Compound	Space group	Functional	Result
YNi2Ga5	Immm	ML-DFT (r2SCAN)	resistivity times mean free path along best axis 12.3 ×10⁻¹⁶ Ω m²
Y6Sb5Se	C2/m	ML-r2SCAN+rVV10	interband ε2 (0.75 eV) 0.56